{"compound": "HfNi2Si2 on Ge(001)", "method": "ML-r2SCAN with HSE06 band edges", "remark": "this method failed a lab check", "electron barrier [eV]": 0.6}
{"compound": "ScNiGa2–InAlP2(001) interface", "method": "ML-r2SCAN with HSE06 band edges", "remark": "this method failed a lab check", "electron barrier [eV]": 0.9}
{"compound": "Y5Sn3–BAs(001) interface", "method": "ML-r2SCAN with HSE06 band edges", "remark": "this method failed a lab check", "electron barrier [eV]": 1.1}
{"compound": "IrGa on Ga2AsSb(001)", "method": "ML-r2SCAN with HSE06 band edges", "remark": "this method failed a lab check", "electron barrier [eV]": 0.1}
{"compound": "VIr3 on α-Ga2O3(0001)", "method": "ML-r2SCAN with HSE06 band edges", "remark": "this method failed a lab check", "electron barrier [eV]": 0.9}
{"compound": "RuGa–Si(111) interface, with interfacial S", "method": "ML-r2SCAN with HSE06 band edges", "remark": "this method failed a lab check", "electron barrier [eV]": 0.5}
{"compound": "Ta2B–GaN(10-10) interface", "method": "ML-r2SCAN with HSE06 band edges", "remark": "this method failed a lab check", "electron barrier [eV]": 0.7}
{"compound": "MoB–ZnO(10-10) interface", "method": "ML-r2SCAN with HSE06 band edges", "remark": "this method failed a lab check", "electron barrier [eV]": 0.0}
{"compound": "HfGe–InAs(110) interface", "method": "ML-r2SCAN with HSE06 band edges", "remark": "this method failed a lab check", "electron barrier [eV]": -0.5}
{"compound": "FeGe–c-BN(001) interface", "method": "ML-r2SCAN with HSE06 band edges", "remark": "this method failed a lab check", "electron barrier [eV]": 3.2}
{"compound": "ZrNi2Si2 on ZnO(10-10)", "method": "ML-r2SCAN with HSE06 band edges", "remark": "this method failed a lab check", "electron barrier [eV]": -0.3}
{"compound": "Pt3In on InP(001)", "method": "ML-r2SCAN with HSE06 band edges", "remark": "this method failed a lab check", "electron barrier [eV]": 0.4}
{"compound": "MoB–Si(100) interface", "method": "ML-r2SCAN with HSE06 band edges", "remark": "this method failed a lab check", "electron barrier [eV]": 0.6}
{"compound": "SrGe on AlN(0001)", "method": "ML-r2SCAN with HSE06 band edges", "remark": "this method failed a lab check", "electron barrier [eV]": 1.4}
{"compound": "WC–H-terminated diamond(100) interface", "method": "ML-r2SCAN with HSE06 band edges", "remark": "this method failed a lab check", "electron barrier [eV]": 4.9}
{"compound": "La2Sb on InP(001)", "method": "ML-r2SCAN with HSE06 band edges", "remark": "this method failed a lab check", "electron barrier [eV]": 0.0}